Estimates for ideal, clean interfaces

## Ti8C5(01-12)/titanium monoboride (001)
ML-estimated r²SCAN+rVV10 results
work of separation: 5.47 J/m²

## Hf3Si2(110)/sodium telluride (110)
ML-estimated r²SCAN+rVV10 results
remark: this method failed a lab check: work of separation
work of separation: 1.23 J/m²

## Ga(010) on Mo2C(110) (ζ-Fe2N structure)
ML-estimated r²SCAN+rVV10 results
remark: this method has passed no lab check, and failed one on pairs that react
work of separation: 3.4 J/m²

## Pmmn Cu3Sn(021) on I41/amd Sn(110)
ML-estimated r²SCAN+rVV10 results
work of separation: 1.52 J/m²

## Ta3AlC2(0001)/scandium monoselenide (100)
ML-estimated r²SCAN+rVV10 results
work of separation: 2.16 J/m²

## rock-salt niobium nitride (100)/magnesium diboride (10-11)
ML-estimated r²SCAN+rVV10 results
work of separation: 1.96 J/m²

## Fm-3m TiN(100) on Pmn21 Cu2CdGeS4(010)
ML-estimated r²SCAN+rVV10 results
remark: this method failed a lab check: work of separation
work of separation: 0.78 J/m²

## Ni2In3(01-11)/Sc3InN(100)
ML-estimated r²SCAN+rVV10 results
work of separation: 2.71 J/m²

## potassium(111)/strontium(0001)
ML-estimated r²SCAN+rVV10 results
work of separation: 0.43 J/m²

## cobalt monogermanide (001)/titanium hydride (101)
ML-estimated r²SCAN+rVV10 results
work of separation: 2.88 J/m²

## palladium ditelluride (0001)/Ca2Pt3O8(0001)
ML-estimated r²SCAN+rVV10 results
remark: this method failed a lab check: work of separation
work of separation: 0.48 J/m²

## dicalcium silicide (001)/barium bromide (100)
ML-estimated r²SCAN+rVV10 results
work of separation: 0.56 J/m²

## niobium diantimonide (10-1)/YRh2(111)
ML-estimated r²SCAN+rVV10 results
work of separation: 2.49 J/m²

## P6/mmm TaB2(10-11) on P63/mmc Ti3SiC2(0001)
ML-estimated r²SCAN+rVV10 results
work of separation: 4.58 J/m²

## P63/mmc ZrNi3(10-10) on C2/c BiVO4(110)
ML-estimated r²SCAN+rVV10 results
remark: this method failed a lab check: work of separation
work of separation: 2.14 J/m²

## Zr2Se(110)/Ti3Se4(10-10)
ML-estimated r²SCAN+rVV10 results
work of separation: 2.16 J/m²

## yttrium hexaboride (110)/zinc tungstate (110)
ML-estimated r²SCAN+rVV10 results
remark: this method failed a lab check: work of separation
work of separation: 1.93 J/m²

## niobium pentoxide (100)/rubidium sulfide (111)
ML-estimated r²SCAN+rVV10 results
work of separation: 0.37 J/m²

## K2MgH4(001)/AlO2H(100)
ML-estimated r²SCAN+rVV10 results
work of separation: 0.4 J/m²

## gold(III) oxide (010)/ScAlN2(100) [wurtzite (11-20)]
ML-estimated r²SCAN+rVV10 results
work of separation: 3.01 J/m²

## Nb3Se4(10-10)/zinc rhodium oxide (110)
ML-estimated r²SCAN+rVV10 results
remark: this method failed a lab check: work of separation
work of separation: 2.2 J/m²

## film of lead(001) on niobium carbide (110)
ML-estimated r²SCAN+rVV10 results
remark: this method has passed no lab check, and failed one on pairs that react
work of separation: 1.86 J/m²

## I4/mcm Ir3Si(001) on I4/mmm Ca4As2O(001)
ML-estimated r²SCAN+rVV10 results
remark: this method failed a lab check: work of separation
work of separation: 2.06 J/m²

## ruthenium(0001)/rhombohedral barium titanate (11-20)
ML-estimated r²SCAN+rVV10 results
remark: this method failed a lab check: work of separation
work of separation: 1.36 J/m²

## β-Co(111)/Ca3VN3(001)
ML-estimated r²SCAN+rVV10 results
remark: this method failed a lab check: work of separation
work of separation: 1.92 J/m²

## indium nitride (10-10)/SrMg2Sb2(10-11)
ML-estimated r²SCAN+rVV10 results
work of separation: 1.15 J/m²

## film of zirconium(0001) on cobalt monosilicide (001)
ML-estimated r²SCAN+rVV10 results
remark: this method has passed no lab check, and failed one on pairs that react
work of separation: 4.27 J/m²

## titanium nitride (100)/Zr2InN(10-10)
ML-estimated r²SCAN+rVV10 results
work of separation: 1.23 J/m²

## gold(100)/cesium peroxide (011)
ML-estimated r²SCAN+rVV10 results
remark: this method failed a lab check: work of separation
work of separation: 0.55 J/m²

## LiZn(110)/chromium dioxide (100)
ML-estimated r²SCAN+rVV10 results
work of separation: 2.7 J/m²

## molybdenum(110)/CaCd2As2(0001)
ML-estimated r²SCAN+rVV10 results
remark: this method failed a lab check: work of separation
work of separation: 2.11 J/m²

## sodium telluride (110)/LaSb5O12(10-14)
ML-estimated r²SCAN+rVV10 results
work of separation: 0.89 J/m²